Machine-learning estimates, not calculations

We ran ML-r2SCAN+rVV10 on Ni(111)/SrSnO$_3$(001) (remark: this method failed a lab check: a work of adhesion's change between two substrates) and found that its separation work is 1.95 J m⁻².
When P4/mmm Ba2Nb5O9(001) on F-43m CdSe(100) is calculated with ML-r2SCAN+rVV10 (remark: this method failed a lab check: work of separation), the ideal work of separation (W$_{sep}$) is 1.12 J m⁻².
We ran ML-r2SCAN+rVV10 on Pnma PdGe(101) on F-43m CuI(110) (remark: this method failed a lab check: work of separation) and found that its ideal work of separation (W$_{sep}$) is 0.92 J m⁻².
We ran ML-r2SCAN+rVV10 on hexagonal Lu(0001) deposited on tetragonal Hf$_2$Ge(211) and found that its ideal work of separation (W$_{sep}$) is 2.97 J m⁻².
When orthorhombic YGe$_3$(010) deposited on cubic Ca$_4$Al$_6$O$_{13}$(100) is calculated with ML-r2SCAN+rVV10 (remark: this method failed a lab check: work of separation), the ideal work of separation (W$_{sep}$) is 1.52 J m⁻².
We ran ML-r2SCAN+rVV10 on Fm-3m Pt(111) on R-3m BaGeF6(11-20) (remark: this method failed a lab check: work of separation) and found that its ideal work of separation (W$_{sep}$) is 0.41 J m⁻².
We ran ML-r2SCAN+rVV10 on Im-3m Mo(110) on P63/mmc ZrNi3(0001) and found that its ideal work of separation (W$_{sep}$) is 4.44 J m⁻².
When Im-3m Fe(110) on P21/c As2Se3(010) is calculated with ML-r2SCAN+rVV10 (remark: this method failed a lab check: work of separation), the ideal work of separation (W$_{sep}$) is 2.12 J m⁻².